Surrogate-model predictions

cubic PbSe(110) covered by orthorhombic ScGe(001) was studied in ML-r2SCAN+rVV10 (remark: this method failed a lab check: work of separation), where its work of separation equals 1.03 J/m².
CuPd(110) in contact with TiO2(101) (rutile structure) was studied in ML-r2SCAN+rVV10 (remark: this method failed a lab check: a work of adhesion's change between two substrates), where its work of separation equals 1.13 J/m².
Heusler Co2FeSi(110) covered by CsCl-type SmRh(110) was studied in ML-r2SCAN+rVV10, where its work of separation equals 3.13 J/m².
Within ML-r2SCAN+rVV10, tetragonal ZnGa2Se4(001) covered by cubic BaTe(100) is found to have a work of separation of 0.79 J/m².
cubic Nb3Ge(100) covered by cubic LaZn(110) was studied in ML-r2SCAN+rVV10, where its work of separation equals 2.71 J/m².
Within ML-r2SCAN+rVV10, cubic Ge(111) covered by bcc Cs(110) (remark: this method failed a lab check: work of separation) is found to have a work of separation of 1.03 J/m².
tetragonal K2PdCl4(111) covered by kagome CoSn(10-10) was studied in ML-r2SCAN+rVV10 (remark: this method failed a lab check: work of separation), where its work of separation equals 1.12 J/m².
cubic Mo3Ge(100) covered by rock-salt NdSb(100) was studied in ML-r2SCAN+rVV10, where its work of separation equals 2.11 J/m².
cubic BaZrO3(100) covered by orthorhombic BaZnOS(010) was studied in ML-r2SCAN+rVV10, where its work of separation equals 0.63 J/m².
cubic Rb2S(111) covered by tetragonal NbPd3(001) was studied in ML-r2SCAN+rVV10 (remark: this method failed a lab check: work of separation), where its work of separation equals 0.61 J/m².
Within ML-r2SCAN+rVV10, cubic LaRu2(110) covered by cementite-type Cr3C(011) is found to have a work of separation of 4.95 J/m².
Within ML-r2SCAN+rVV10, Pnma CoB(210) on Pm-3m ThTe(110) is found to have a work of separation of 2.9 J/m².
Im-3m Mo(100) on R32 Ni3Se2(11-20) was studied in ML-r2SCAN+rVV10, where its work of separation equals 4.41 J/m².
Within ML-r2SCAN+rVV10, cubic NaCl(100) covered by hexagonal SrPd5(0001) (remark: this method failed a lab check: work of separation) is found to have a work of separation of 0.62 J/m².
antifluorite Na2O(111) covered by fcc Pd(100) was studied in ML-r2SCAN+rVV10 (remark: this method failed a lab check: work of separation), where its work of separation equals 0.7 J/m².
fcc Pt(111) covered by ε-Cu15Si4(110) was studied in ML-r2SCAN+rVV10, where its work of separation equals 3.82 J/m².
orthorhombic Ag3AsS4(010) covered by trigonal HfSe2(0001) was studied in ML-r2SCAN+rVV10, where its work of separation equals 0.28 J/m².
cubic Nb3Pt(111) covered by fcc Pt(111) was studied in ML-r2SCAN+rVV10, where its work of separation equals 5.4 J/m².
Within ML-r2SCAN+rVV10, tetragonal Y2BiO2(001) covered by orthorhombic V3B4(001) is found to have a work of separation of 2.52 J/m².
Within ML-r2SCAN+rVV10, La(111) in contact with VN(110) (rock salt structure) (remark: this method has passed no lab check, and failed one on pairs that react) is found to have a work of separation of 3.21 J/m².
hexagonal MoS2(0001) covered by bcc Na(100) was studied in ML-r2SCAN+rVV10 (remark: this method failed a lab check: work of separation), where its work of separation equals 0.74 J/m².
Within ML-r2SCAN+rVV10, tetragonal BaTiO3(100) covered by monoclinic Pt3Si(11-1) (remark: this method failed a lab check: work of separation) is found to have a work of separation of 1.36 J/m².
orthorhombic ZrPtGe(101) covered by cubic LaB6(111) was studied in ML-r2SCAN+rVV10, where its work of separation equals 2.21 J/m².
Within ML-r2SCAN+rVV10, tetragonal Ga2Te5(101) covered by fluorite CaF2(110) is found to have a work of separation of 0.52 J/m².